Formula; Method; Remark; ΔEv (first layer relative to the second layer) [eV]
β-Al0.5In0.25Ga1.25O3/β-(AlxGa1−x)2O3 (x = 0.75) heterostructure on β-Ga2O3(−201); an ML model of a dielectric-dependent hybrid+SOC; this method failed a lab check; 0.52
β-Al1.25In0.25Ga0.5O3/β-Al1.5In0.25Ga0.25O3 heterostructure on β-Al0.25Ga1.75O3(001); an ML model of a dielectric-dependent hybrid+SOC; this method failed a lab check; 0.08
β-(AlxIn1−x)2O3 (x = 0.75)/β-(AlxGa1−x)2O3 (x = 0.375) heterostructure on β-Al0.75Ga1.25O3(001); an ML model of a dielectric-dependent hybrid+SOC; this method failed a lab check; -0.11
BaxSr1−xTiO3 (x = 0.5)/PbHfO3 heterostructure on SrTiO3(001); an ML model of a dielectric-dependent hybrid+SOC; this method failed a lab check; -0.54
KTaO3/SrSnO3 heterostructure on Ba0.5Sr0.5Zr0.25Ti0.75O3(001); an ML model of a dielectric-dependent hybrid+SOC; this method failed a lab check; 0.50
KTaO3/Sr0.5Pb0.5Hf0.5Ge0.5O3 on AgSbO3(001); an ML model of a dielectric-dependent hybrid+SOC; this method failed a lab check; -1.09
PbTiO3/KxNa1−xNbO3 (x = 0.5) heterostructure on SrTiO3(001); an ML model of a dielectric-dependent hybrid+SOC; this method failed a lab check; 1.16
SrxPb1−xSnO3 (x = 0.5)/LaScO3 heterostructure on PrScO3(001); an ML model of a dielectric-dependent hybrid+SOC; this method failed a lab check; 0.50
SrHfxTi1−xO3 (x = 0.25)/BaTixGe1−xO3 (x = 0.5) heterostructure on LaAl0.5In0.5O3(001); an ML model of a dielectric-dependent hybrid+SOC; this method failed a lab check; -0.12
BaTiO3/Ba0.5Sr0.5TiO3 on GdScO3(001); an ML model of a dielectric-dependent hybrid+SOC; this method failed a lab check; 0.03
β-Al0.5In0.25Ga1.25O3/β-Al1.25In0.5Ga0.25O3 heterostructure on β-Al1.25In0.25Ga0.5O3(001); an ML model of a dielectric-dependent hybrid+SOC; this method failed a lab check; 0.15
K0.5Na0.5NbO3/K0.5Na0.5SbO3 on BiYO3(001); an ML model of a dielectric-dependent hybrid+SOC; this method failed a lab check; 0.53